Estimates for ideal, clean interfaces

{"compound": "cubic SrF₂(111) covered by face-centered cubic Pt(111)", "method": "ML-r2SCAN+rVV10", "remark": "this method failed a lab check: work of separation", "work of separation [J/m²]": 0.63}
{"compound": "TiAl(101) on SnO(001) (litharge structure)", "method": "ML-r2SCAN+rVV10", "remark": "this method failed a lab check: a work of adhesion's change between two substrates", "work of separation [J/m²]": 1.04}
{"compound": "Fm-3m Ni(111) on Cmcm NiB(010)", "method": "ML-r2SCAN+rVV10", "work of separation [J/m²]": 3.91}
{"compound": "hexagonal TiB₂(101̄1) covered by β-Co(111)", "method": "ML-r2SCAN+rVV10", "work of separation [J/m²]": 4.59}
{"compound": "trigonal Er₂O₂Se(0001) covered by WC-type ZrTe(101̄0)", "method": "ML-r2SCAN+rVV10", "remark": "this method failed a lab check: work of separation", "work of separation [J/m²]": 0.38}
{"compound": "R-3c LaCuO3(10-14) on Fm-3m Pt(100)", "method": "ML-r2SCAN+rVV10", "work of separation [J/m²]": 2.37}
{"compound": "tetragonal ZnCN₂(110) covered by orthorhombic Pd₇Se₄(110)", "method": "ML-r2SCAN+rVV10", "remark": "this method failed a lab check: work of separation", "work of separation [J/m²]": 0.73}
{"compound": "hexagonal SrP(101̄0) covered by hexagonal Ti₂GaC(0001)", "method": "ML-r2SCAN+rVV10", "remark": "this method failed a lab check: work of separation", "work of separation [J/m²]": 2.57}
{"compound": "cubic KCl(100) covered by cubic Cs₂SnCl₆(100)", "method": "ML-r2SCAN+rVV10", "work of separation [J/m²]": 0.16}
{"compound": "cubic C(110) covered by cubic SnF₃(110)", "method": "ML-r2SCAN+rVV10", "work of separation [J/m²]": 0.97}
{"compound": "tetragonal Ca₂ZnN₂(110) covered by hexagonal Zr(101̄0)", "method": "ML-r2SCAN+rVV10", "remark": "this method failed a lab check: work of separation", "work of separation [J/m²]": 2.49}
{"compound": "CrSi2-type NbGe₂(101̄0) covered by cubic SrMg(110)", "method": "ML-r2SCAN+rVV10", "work of separation [J/m²]": 1.97}
{"compound": "AlF₃(101̄0)–Pb(001) interface", "method": "ML-r2SCAN+rVV10", "remark": "this method failed a lab check: a work of adhesion's change between two substrates", "work of separation [J/m²]": 0.22}
{"compound": "hexagonal MoP(101̄0) covered by hexagonal La₁₀Si₈O₃(101̄0)", "method": "ML-r2SCAN+rVV10", "work of separation [J/m²]": 2.32}
{"compound": "I-42d ZnSnAs2(110) on Pnma PbBi2S4(001)", "method": "ML-r2SCAN+rVV10", "work of separation [J/m²]": 0.8}
{"compound": "Fddd TiSi2(001) on P63/mcm Sc5Si3(0001)", "method": "ML-r2SCAN+rVV10", "work of separation [J/m²]": 2.66}